Surrogate-model predictions

monoclinic HfO2 in P21/c, Al on Hf's site next to Li on Hf's site by ML-estimated HSE06 (remark: shallow levels aren't counted) => transition level above valence band (0/-1) 1.16 eV